Estimated by a model fitted to DFT

P6$_3$/mmc TaS$_2$(0001) on top of P6/mmm NbAu$_2$(10-11) by surrogate r2SCAN+rVV10 → work of separation per unit area 1.47 J/m²
Fm-3m HoTe(100) on top of Fm-3m HfN(100) by surrogate r2SCAN+rVV10 → work of separation per unit area 1.26 J/m²
Pm-3m Cu$_3$Au(100) on top of P6$_3$/mmc Pm(0001) by surrogate r2SCAN+rVV10 → work of separation per unit area 2.97 J/m²
Pm-3m HfIr3(111) on P63/mmc Zr3Al3C5(0001) by surrogate r2SCAN+rVV10 → work of separation per unit area 4.01 J/m²
Fm-3m NiSi$_2$(111) on top of Fm-3m Pb(111) by surrogate r2SCAN+rVV10 → work of separation per unit area 1.43 J/m²
F-43m CdSe(110) on top of C2/m SrBi$_2$O$_4$(100) by surrogate r2SCAN+rVV10 → work of separation per unit area 0.42 J/m²
Fm-3m Pt(100) on top of Fm-3m ScS(100) by surrogate r2SCAN+rVV10 → work of separation per unit area 3.37 J/m²
Ag(001) on a B-terminated CuAl2-type Mo$_2$B(001) substrate by surrogate r2SCAN+rVV10 (remark: this method has passed no lab check, and failed one on pairs that react) → interface separation energy 2.46 J/m²
Cmcm ZrSi(010) on top of Pm-3n Mo$_3$Ga(100) by surrogate r2SCAN+rVV10 → work of separation per unit area 3.41 J/m²
I41/amd Sn(110) on Pbca ZnSb(010) by surrogate r2SCAN+rVV10 (remark: this method failed a lab check: work of separation) → work of separation per unit area 0.85 J/m²
Re(0001) on a TaN(110) (rock salt type) substrate by surrogate r2SCAN+rVV10 (remark: this method has passed no lab check, and failed one on pairs that react) → interface separation energy 4.84 J/m²
Pmc21 ScAlN2(110) [wurtzite (10-10)] on P-3m1 CaZn2As2(10-11) by surrogate r2SCAN+rVV10 → work of separation per unit area 1.26 J/m²
P6$_3$mc MoN(11-20) on top of R-3m NaScO$_2$(0001) by surrogate r2SCAN+rVV10 (remark: this method failed a lab check: work of separation) → work of separation per unit area 0.63 J/m²
F-43m BN(111)A on top of Pnma SrCaGe(100) by surrogate r2SCAN+rVV10 → work of separation per unit area 1.81 J/m²
Pnma Ru$_2$Si(100) on top of Cmc2$_1$ K$_2$Se$_3$(010) by surrogate r2SCAN+rVV10 (remark: this method failed a lab check: work of separation) → work of separation per unit area 2.84 J/m²
Pm-3m ThTe(110) on Pm-3m ErMg(111) by surrogate r2SCAN+rVV10 → work of separation per unit area 1.77 J/m²